Machine-learning estimates, not calculations

| compound | symmetry | case | theory | remark | result |
|---|---|---|---|---|---|
| diamond cubic Si | Fd-3m | Au on Si's site next to Sn on Si's site | ML-predicted HSE06 | shallow levels aren't counted | (1+/0) CTL above the VBM 0.26 eV |
| monoclinic HfO2 | P2_1/c | S_O-Y_Hf | surrogate HSE06 | shallow levels aren't counted | (7+/5+) CTL above the VBM 0.54 eV |
| C-type Y2O3 | - | N_O-Sr_Y | surrogate HSE06 | shallow levels aren't counted | (3+/1+) CTL above the VBM 1.59 eV |
| monoclinic ZrO2 | P2_1/c | Be_Zr-C_i | ML-predicted HSE06 | shallow levels aren't counted | (2-/4-) CTL above the VBM 4.42 eV |
| hexagonal La2O3 | - | Ba_La-N_i | ML-HSE06 | shallow levels aren't counted | (0/2-) CTL above the VBM 2.75 eV |
| 4H-SiC | - | F_C-F_C | estimated HSE06 | shallow levels aren't counted | (0/1-) CTL above the VBM 3.11 eV |
| zincblende ZnS | - | Ga_S-Sb_Zn | surrogate HSE06 | shallow levels aren't counted | (0/1-) CTL above the VBM 2.96 eV |
| sapphire (Al2O3) | - | Ga_O-Sb_Al | surrogate HSE06 | shallow levels aren't counted | (5+/3+) CTL above the VBM 2 eV |
| Ge | - | Sn_Ge-F_i | ML-predicted HSE06 | shallow levels aren't counted | (1+/1-) CTL above the VBM 0.12 eV |
| rutile SnO2 | - | Ba_Sn-Nb_Sn | ML-predicted HSE06 | shallow levels aren't counted | (2+/1+) CTL above the VBM 0.13 eV |
| monoclinic HfZrO4 | Pc | C_Hf-Si_O, alloy with ordered site occupancy | estimated HSE06 | shallow levels aren't counted | (6+/4+) CTL above the VBM 2.01 eV |
| orthorhombic Si2N2O | Cmc2_1 | Cl_O-V_Si | ML-estimated HSE06 | shallow levels aren't counted | (2+/1+) CTL above the VBM 0.24 eV |
| GaAs | - | Ge_Ga-Se_As | ML-predicted HSE06 | shallow levels aren't counted | (2+/0) CTL above the VBM 1.04 eV |
| c-BN | - | C_B-Cl_i | ML-predicted HSE06 | shallow levels aren't counted | (2+/1+) CTL above the VBM 2.47 eV |
| tungstenite (WS2) | P6_3/mmc | F_S-Na_i | estimated HSE06 | shallow levels aren't counted | (2+/1+) CTL above the VBM 0.18 eV |
| ceria (CeO2) | Fm-3m | N_O-V_O | surrogate HSE06 | shallow levels aren't counted | (7+/6+) CTL above the VBM 0.9 eV |
| bixbyite In2O3 | Ia-3 | Ti on In's site next to interstitial Cu | ML-HSE06 | shallow levels aren't counted | (3+/2+) CTL above the VBM 1.08 eV |
| β-Ga2O3 | C2/m | As on O's site next to interstitial Na | ML-HSE06 | shallow levels aren't counted | (2+/1+) CTL above the VBM 2.12 eV |
| GaN | - | Li_Ga-K_i | ML-estimated HSE06 | shallow levels aren't counted | (0/1-) CTL above the VBM 0.67 eV |
| α-quartz SiO2 | P3221 | Sr on Si's site next to a vacancy of Si | ML-predicted HSE06 | shallow levels aren't counted | (2-/3-) CTL above the VBM 5.42 eV |
| alpha-CaF2 | - | B_Ca-Sn_Ca | estimated HSE06 | shallow levels aren't counted | (1-/2-) CTL above the VBM 8.52 eV |
| zinc-blende GaP | F-43m | Be on Ga's site next to interstitial C | ML-HSE06 | shallow levels aren't counted | (1-/2-) CTL above the VBM 2.11 eV |
| MgO | Fm-3m | interstitial Cr next to interstitial Fe | estimated HSE06 | shallow levels aren't counted | (1+/0) CTL above the VBM 4.99 eV |
| wurtzite AlN | P63mc | As on N's site next to Mg on Al's site | estimated HSE06 | shallow levels aren't counted | (3+/2+) CTL above the VBM 0.66 eV |
| cubic C | Fd-3m | Ag_C-B_C | ML-estimated HSE06 | shallow levels aren't counted | (2-/3-) CTL above the VBM 4.73 eV |
| anatase TiO2 | I4_1/amd | B_Ti-Sc_Ti | estimated HSE06 | shallow levels aren't counted | (1+/0) CTL above the VBM 0.73 eV |
| AlAs | - | Ca_Al-O_As | ML-estimated HSE06 | shallow levels aren't counted | (1-/2-) CTL above the VBM 1.85 eV |
| β-Si3N4 | - | Ge_Si-Sc_Si | ML-estimated HSE06 | shallow levels aren't counted | (0/1-) CTL above the VBM 0.58 eV |
| wurtzite BeO | P63mc | Li on Be's site next to Zn on Be's site | ML-HSE06 | shallow levels aren't counted | (1-/3-) CTL above the VBM 8.95 eV |
| monoclinic InGaZnO4 | P2/m | K_Ga-Mg_Ga, alloy with ordered site occupancy | ML-estimated HSE06 | shallow levels aren't counted | (1+/0) CTL above the VBM 0.62 eV |
| molybdenite (MoS2) | P6_3/mmc | Ca_Mo-F_S | surrogate HSE06 | shallow levels aren't counted | (0/1-) CTL above the VBM 0.26 eV |
| rhombohedral LaAlO3 | R-3c | Ge_Al-Sn_La | estimated HSE06 | shallow levels aren't counted | (2+/0) CTL above the VBM 3.72 eV |